# Output of a DFT surrogate for possibly hypothetical materials

[ML-r2SCAN+rVV10 shifted to the HSE06 gap] Cl9K3Tl2 [Pc]: birefringence Δn at 589 nm = 0.023
[ML-DFT-r2SCAN] Ca4PSbTe [P2_1/m]: largest phonon band gap = 5 cm-1
[ML-DFT-r2SCAN] Hf6NO [R-3]: minimum unscreened plasma frequency = 2.2 eV
[ML-DFT-r2SCAN] BrCl4Gd3Se8Si3 [P2_1]: predicted rate of change of the minimum vertical gap with the natural logarithm of volume = -1.3 eV
[ML-DFT-r2SCAN] Ca3Cr2H6MnS8Se2 [F-43m]: valence-band separation Ev1 − Ev2 within the VBM spin channel = 0.01 eV
[ML-r2SCAN shifted to the HSE06 gap] Ga5Hg4KS12 [P1]: index of refraction at 589 nm = 2.6
[ML-DFT-HSE06] AuCsPS2Se [C2/m]: predicted band gap with SOC = 2.3 eV
[ML-r2SCAN+rVV10 with HSE06 band edges] R-3m Ba2NF(01-12) on R-3m RbHoSe2(10-14) (remark: 4f levels left out): conduction band offset Ec(Ba2NF) − Ec(RbHoSe2) = 0.0 eV